Q: What does ML-r²SCAN+rVV10 with HSE06 band edges give for the Zr$_\text{In}$ defect in monoclinic Bi$_{3}$InSn$_{2}$Se$_{8}$ (space group C2/m, No. 12) (remark: further charges may be stable)?
A: The E(1+/0) - E$_{VBM}$ is 0.64 eV.

Task: estimate the ML-r²SCAN+rVV10 result for zinc-blende ZnTe(110) covered by cubic HfRu(110) (remark: this method failed a lab check).
Answer: work of separation per unit area 1.96 J/m^2